Machine-learning estimates (not first-principles results)

formula, space group, method, intensity reflection coefficient at 633 nm [%]
Hf₅Nb₃, P3m1, ML-r²SCAN, 59